Values estimated by a neural network for known or invented materials (not first-principles results)

Calculations on Sc2UF6 (space group P21/c) with ML-r2SCAN+U shifted to the HSE06 gap yield an onset of direct absorption at 10 per μm of 1.69 eV.